Estimated by a model fitted to DFT

| compound | theory | W$_{sep}$ [J m-2] |
|---|---|---|
| I-42d MgGeAs2(110) on Pbam Bi2Al4O9(100) | estimated r2SCAN+rVV10 | 0.73 |